Machine-learning estimates, not calculations

## zincblende InP, C_P–Be_In
ML-estimated HSE06 results
remark: shallow levels aren't counted
transition level above valence band (+2/+1): 0.24 eV

## beta-Si3N4 (P63/m), Sr_Si–N_Si
ML-predicted HSE06 results
remark: shallow levels aren't counted
transition level above valence band (+1/0): 1.07 eV

## ordered Hf0.5Zr0.5O2 (Pc), Sc_Zr–Be_Hf, modeled as an ordered alloy
estimated HSE06 results
remark: shallow levels aren't counted
transition level above valence band (-1/-3): 1.74 eV

## anatase TiO2 (I41/amd), Ta_Ti–Fe_Ti
estimated HSE06 results
remark: shallow levels aren't counted
transition level above valence band (0/-1): 3.4 eV

## 4H-SiC (P63mc), Cl on C's site next to Sb on Si's site
surrogate HSE06 results
remark: shallow levels aren't counted
transition level above valence band (+3/+2): 1.07 eV

## wurtzite GaN, Ta_Ga–Mn_Ga
ML-estimated HSE06 results
remark: shallow levels aren't counted
transition level above valence band (+2/+1): 0.73 eV

## cubic GaAs, In_Ga–As_Ga
surrogate HSE06 results
remark: shallow levels aren't counted
transition level above valence band (+1/0): 0.81 eV

## cubic Y2O3 (Ia-3), N on O's site next to interstitial F
ML-estimated HSE06 results
remark: shallow levels aren't counted
transition level above valence band (-1/-2): 2.91 eV

## 2H-AlN, Lu_Al–I_N
estimated HSE06 results
remark: shallow levels aren't counted
transition level above valence band (+2/+1): 4.26 eV

## zincite (ZnO), Zn_i–Br_O
ML-HSE06 results
remark: shallow levels aren't counted
transition level above valence band (+3/+1): 2.35 eV

## monoclinic ZrO2, Nb_Zr–Ba_Zr
ML-estimated HSE06 results
remark: shallow levels aren't counted
transition level above valence band (-1/-2): 4.23 eV

## bixbyite In2O3 (Ia-3), Re_In–Lu_In
surrogate HSE06 results
remark: shallow levels aren't counted
transition level above valence band (+2/+1): 2.28 eV

## HfO2 (Pca21), N_i–Li_i
surrogate HSE06 results
remark: shallow levels aren't counted
transition level above valence band (+3/+2): 1.72 eV

## InGaZnO4 (P2/m), Ga on Zn's site next to interstitial Ga, an ordered alloy
estimated HSE06 results
remark: shallow levels aren't counted
transition level above valence band (+4/+2): 1.95 eV

## c-BN, Va_B–Ga_B
ML-estimated HSE06 results
remark: shallow levels aren't counted
transition level above valence band (-2/-3): 3.72 eV

## zincblende ZnSe (F-43m), C_i–Va_Zn
estimated HSE06 results
remark: shallow levels aren't counted
transition level above valence band (+2/0): 0.3 eV